Estimates, from a fitted model

Each compound, then its ML-estimated lattice constant a [Å]
rhombohedral PdNiF6 (R-3m), 4.883